Surrogate-model predictions

ML-estimated HSE06 gives migration of the N$_{\mathrm{C}}$–V$_{\mathrm{C}}$ pair in 4H-SiC (net charge 0) a migration barrier of 3.77 eV.
ML-predicted HSE06 gives P migration by the interstitial mechanism in Ga2O3 (C2/m) (β-phase, charge -1) a migration barrier of 0.88 eV.